Estimated by a model fitted to DFT

At the estimated r2SCAN level, Ta_Si–V_Si pair with charge -1 in silicon shows a diffusion barrier of 2.15 eV.
According to estimated r2SCAN, N hopping via vacancies in Al [Fm-3m] (fcc, on Al's site, paired with a vacancy of Al) has a migration barrier of 1.47 eV.
According to ML-r2SCAN, the Br interstitial in the -1 charge state in ZnSe (zinc-blende) has a rate-limiting migration barrier of 0.82 eV.
At the ML-HSE06 level, Si_int with charge 0 in HfZrO4 [Pc] (ordered ferroelectric) shows a migration enthalpy of 1.26 eV.
According to ML-r2SCAN, the -2 state of Se interstitial in ZrO2 [P21/c] (monoclinic) has a migration barrier of 2.04 eV.
According to estimated r2SCAN, mobile interstitial W, q = +4 in HfO2 [P21/c] (monoclinic) has a long-range migration barrier of 2.69 eV.
At the ML-estimated r2SCAN level, substitutional S on the Te sublattice diffusing with a Te vacancy in charge state +2 in CdTe (zinc-blende) shows a diffusion barrier of 1.14 eV.
At the ML-r2SCAN level, Mn in interstitial configuration with charge +2 in Sc2O3 [Ia-3] (bixbyite) shows a diffusion barrier of 1.09 eV.
At the estimated r2SCAN level, C_O bound to a nearest-neighbour O vacancy in the 0 charge state in rutile GeO2 shows a hopping barrier for long-range diffusion of 2.85 eV.
According to ML-HSE06, As_int(+1) in SnO2 [P42/mnm] (rutile) has a migration barrier of 0.73 eV.
At the estimated HSE06 level, Sc substituting Be and migrating via a Be vacancy in the -1 charge state in BeO (wurtzite) shows an activation energy for migration of 2.26 eV.
At the surrogate HSE06 level, Sn(Si) diffusing via V(Si), q = -2 in SiC [F-43m] (3C) shows a migration barrier of 3.79 eV.
According to ML-r2SCAN, Pd on Ti moving with a neighbouring V_Ti in TiC [Fm-3m] (rock-salt) has a migration barrier of 4.73 eV.
At the ML-HSE06 level, Ni in interstitial configuration, q = +2 in germanium shows a rate-limiting migration barrier of 0.48 eV.
At the estimated r2SCAN level, the -1 state of Mn_Mg + V_Mg complex in MgO (rock-salt) shows a kinetic barrier to long-range diffusion of 2.27 eV.
At the surrogate r2SCAN level, As migration by the vacancy mechanism in Al2O3 [R-3c] (corundum, on O's site, paired with a vacancy of O, charge -1) shows a rate-limiting migration barrier of 4.78 eV.